Formula, Space group, Case, Functional, Remark, Result
YInO3 (yttrium indium oxide), "R-3, rhombohedral", "O self-interstitial, in the growth that favours it most", ML-r2SCAN with HSE06 band edges, further charges may be stable, "E_f(q = +2, EF = E_VBM) 1.15 eV"
Sr2Y2CuPdO8, R3m, -, ML-r²SCAN, -, energy difference from the first conduction band to the next with the same spin 0.11 eV
Sr-Li-Zn compound SrLi3Zn2, "C2/m, monoclinic", -, ML-r²SCAN, -, unscreened free-carrier plasma energy ħω_p 4.22 eV
Ca3UBr8, R-3m, -, ML-r2SCAN+rVV10, -, energy difference from the first conduction band to the next with the same spin 0.15 eV
SbSe8Br3, "P-1, triclinic", -, ML-r2SCAN+rVV10, -, lower limit of lattice thermal conductivity 0.284 W/(m K)
NbH2 on O-terminated diamond(001), -, -, ML-r2SCAN with HSE06 band edges, this method failed a lab check, Schottky barrier height for holes 2.09 eV
yttrium iridium oxide (Y2IrO6), "P21/c, monoclinic", at 300 K, ML-r²SCAN, -, κL 3.60 W/(m K)
Ag3TaO4, Pmn21, -, ML-r²SCAN, -, bulk modulus under hydrostatic loading 65 GPa
"Pm-3n V3Si(110) on P4mm PbTiO3(100), fit 2", -, -, ML-r2SCAN+rVV10 with HSE06 band edges, this method failed a lab check, Schottky barrier height for holes 2.43 eV
bodieite (Bi2SO10Te2), -, -, ML-r²SCAN, -, non-SOC r2SCAN band gap 4.13 eV
manganese zirconium oxide (MnZrO3), "R-3, rhombohedral", -, ML-r2SCAN+U, -, T_MFA 43 K
PdTc2V10ScBa, "P4/mmm, tetragonal", -, ML-r²SCAN, -, ρλ along the worst axis 55 ×10⁻¹⁶ Ω m²
Pu-Al compound PuAl3, "P63/mmc, hexagonal", -, ML-r²SCAN, "probably metallic, and in good metals electrons carry most of the heat", lower limit of lattice thermal conductivity 0.781 W/(m K)
Ca4IrP2, Cmcm, -, ML-r²SCAN, -, −ε1/ε2 at 633 nm 0.00
C17H12ClBrO5, "P-1, triclinic", -, ML-r2SCAN + spin-orbit coupling, -, CB spin splitting 0.0 meV
amorphous Ag19Ge10Te71, -, -, ML-r2SCAN+rVV10, a learned potential made the glass, mean nearest-neighbour bond distance 2.826 Å
Ba2ON3F, "C2/c, monoclinic", -, ML-r2SCAN+rVV10, -, valence-band separation Ev1 − Ev2 0.006 eV
iridium palladium nitride (Ir3PdN4), "P2/m, monoclinic", -, ML-r²SCAN, -, small-sphere absorption in water over the 700–1350 nm range 5.93 μm²/μm³
thallium titanium tantalum oxide (TlTiTaO5), "R3, rhombohedral", -, ML-r²SCAN, -, ionic contribution to the dielectric constant 49
Ca-Mg-Pd compound CaMg5Pd2, "Immm, orthorhombic", -, ML-r²SCAN, -, characteristic Debye temperature Θ 281 K
silver iron fluoride (Ag2FeF8), "C2/m, monoclinic", -, ML-r²SCAN, -, F_vib(200 K) 27.3 meV atom⁻¹
Sb4S3, "Pnma, orthorhombic", -, ML-r2SCAN+rVV10, -, Poisson's ratio 0.270
Sn7Ba4K2Sb2O24, "P-1, triclinic", -, ML-r²SCAN, -, V/N 15.6 Å^3/atom
AsTeSe2, "C2/c, monoclinic", at 300 K, ML-r²SCAN, -, percentage of the inverse lifetime of heat-carrying phonons due to four-phonon collisions 15.3